Machine-learning estimates, not calculations

Cu(111) [Fm$\bar{3}$m] on SiTe$_{2}$(10$\bar{1}$0) [P$\bar{3}$m1] was studied in estimated r2SCAN+rVV10, where its work of interfacial separation equals 1.36 J/m2.
MgV$_{2}$O$_{6}$(001) [C2/m] on MoTe$_{2}$(0001) [P6$_{3}$/mmc] was studied in estimated r2SCAN+rVV10, where its work of interfacial separation equals 0.26 J/m2.
PdCoO$_{2}$(01$\bar{1}$2) [R$\bar{3}$m] on Ni$_{3}$Ge(111) [Pm$\bar{3}$m] was studied in estimated r2SCAN+rVV10, where its work of interfacial separation equals 2.23 J/m2.
InTe(110) [Fm$\bar{3}$m] on ThGe(100) [Fm$\bar{3}$m] was studied in estimated r2SCAN+rVV10, where its work of interfacial separation equals 1.15 J/m2.
Al(110) [Fm$\bar{3}$m] on Ta$_{3}$B$_{2}$(100) [P4/mbm] was studied in estimated r2SCAN+rVV10, where its work of interfacial separation equals 4.09 J/m2.
Within estimated r2SCAN+rVV10, Zr$_{3}$Te(110) [I$\bar{4}$] on Rb$_{2}$S(110) [Fm$\bar{3}$m] (remark: this method failed a lab check: work of separation) is found to have a work of interfacial separation of 1.12 J/m2.
In(110) [I4/mmm] on GeAsSe(001) [Pnna] was studied in estimated r2SCAN+rVV10 (remark: this method failed a lab check: work of separation), where its work of interfacial separation equals 0.38 J/m2.
Cmcm BaPdS2(110) on R-3 MgPSe3(0001) was studied in estimated r2SCAN+rVV10, where its work of interfacial separation equals 0.34 J/m2.